Neural-network predictions for possibly hypothetical materials (not first-principles results):

With ML-DFT-r2SCAN, we obtain for HfAlInO5 [Pnma] a high-frequency relative permittivity of 3.80. Calculations on the interface between crystalline AuMn and a-ZrO2 with ML-DFT-r2SCAN (remark: a learned potential made the glass) yield an unrelaxed work of separation of 1.15 J m⁻². Calculations on silver nickelate (AgNiO2) [P63/mmc] with ML-r2SCANh (remark: without LO-TO splitting) yield a highest Γ-point phonon frequency of 640 cm^-1. With ML-HSE06 + spin-orbit coupling, we obtain for the In0.875Al0.0625Ga0.0625As0.9375Sb0.0625/In0.5625Al0.3125Ga0.125P heterojunction, pseudomorphic on GaSb(110) (remark: this method failed a lab check) an E_v(first layer) - E_v(second layer) of 0.29 eV. Calculations on the interface between AgTa and a-Al2O3 with ML-DFT-r2SCAN (remark: a learned potential made the glass; this method failed a lab check) yield an effective work function of 3.92 eV. Calculations on glassy Mg0.64Mo0.24N0.05H0.07 (ρ = 2.044 g/cm³) with ML-DFT-r2SCAN (remark: a learned potential made the glass) yield an ε_s of 14.3. With ML-DFT-r2SCAN, we obtain for Cu2Mg9S10 [P-3m1] a total (electronic + ionic) dielectric constant of 14.5. With ML-r2SCAN+rVV10 with HSE06 band edges, we obtain for an O_P center in K3Ag3P2 [R-3m] (Δμ at the growth limit of lowest defect ΔH_f) (remark: further charges may be stable) a defect formation energy at mid-gap of 2.13 eV. With ML-DFT-r2SCAN, we obtain for CaC6 [P63/mmc] an E_f of -0.07 eV atom⁻¹. Calculations on glassy La0.64Ta0.36O1.86 with ML-r2SCAN+rVV10 (remark: a learned potential made the glass) yield a per-atom formation energy of -3.55 eV atom⁻¹. Calculations on Ti4PtS8 [C2/m] with ML-DFT-r2SCAN yield an E_f of -1.37 eV atom⁻¹. With ML-r2SCAN+rVV10 with HSE06 band edges, we obtain for α-Ge3N4(10-10) deposited on tetragonal Ca4Sb2O(001), fit 2 an E_v(film) - E_v(substrate) of -2.14 eV. With ML-r2SCAN+rVV10, we obtain for hexagonal Ru(10-10)/cubic SrTiO3(100), fit 4 (remark: this method failed a lab check) a work of separation per unit area of 2.20 J m⁻². Calculations on a Hg_i center in Hg3MgS4 [Pmn21] with ML-r2SCAN+rVV10 with HSE06 band edges (remark: further charges may be stable) yield a (+/0) CTL above the VBM of 1.38 eV. With ML-HSE06 + spin-orbit coupling, we obtain for the InAlAs (68.75% In)/CdS heterojunction, pseudomorphic on InP(110) (remark: this method failed a lab check) an E_c(second layer) - E_c(first layer) of -0.29 eV. With ML-r2SCAN+rVV10, we obtain for Ac3LaHg2O8 [P-31m] a bulk modulus of 92 GPa. With ML-r2SCAN with HSE06's shift, we obtain for melt-quenched amorphous (SiO₂)₀.₇₁(Nb₂O₅)₀.₂₉ (remark: a learned potential made the glass; this method failed a lab check) a predicted E_g (Tauc) of 4.62 eV. With ML-DFT-r2SCAN, we obtain for a V_O^0 center in Sr2MnPtSi2O10 [P2/c] (O-rich conditions) a formation enthalpy of 1.80 eV. With ML-DFT-r2SCAN, we obtain for SiO2/HfO2 (amorphous, dipole layer: Tm oxide, cation dose: 10.9×10¹⁴/cm²) (remark: a learned potential made the glass; this method failed a lab check; the HfO2 is largely crystalline) a ΔV_th of -0.244 V. With ML-HSE06 + spin-orbit coupling, we obtain for the CdMgSe (6.25% Cd)/InGaP (50% In) heterojunction, pseudomorphic on In0.625Ga0.375P(001) (remark: this method failed a lab check) an E_v(first layer) - E_v(second layer) of -1.18 eV. Calculations on amorphous SiO2/HfO2 with a mixed-oxide dipole layer (75% Ca, 25% Sm) with ML-DFT-r2SCAN (remark: a learned potential made the glass; this method failed a lab check; the HfO2 is largely crystalline) yield a ΔV_th of -0.793 V. Calculations on Al2SnTe [I-42d] with ML-r2SCAN and r2SCAN+rVV10 yield a total (electronic + ionic) dielectric constant of 13.1. Calculations on a C_O center in hexagonal holmium(III) oxide with ML-r2SCAN with HSE06 band edges (remark: further charges may be stable; 4f levels left out) yield a (0/-) CTL above the VBM of 2.81 eV. With ML-DFT-r2SCAN, we obtain for Ba2MoO4 (123) [Immm] a vacuum work function of 2.37 eV.